# Properties predicted by machine learning for real and hypothetical materials (not first-principles results)

At the ML-DFT-r2SCAN level, a (001) slab of ordered Ga2.5In2.5Ru4 (C2/m) shows an electron work function of 4.35 eV.
At the ML-DFT-r2SCAN level, CHf2N4 (P-3m1) (temperature: 300) shows a directionally averaged lattice thermal conductivity κl at room temperature for a monoisotopic composition (Peierls–Boltzmann equation, r2SCAN) of 3.6 W m⁻¹ K⁻¹.
According to ML-DFT-r2SCAN, Fe0.41P0.37Si0.11Cr0.11 glass (remark: a learned potential made the glass) has a mass per unit volume of 5.84 g/cm3.
According to ML-r²SCAN+U, with HSE06's ε∞, InKO2 (Pna2_1) has an ε(0) of 7.5.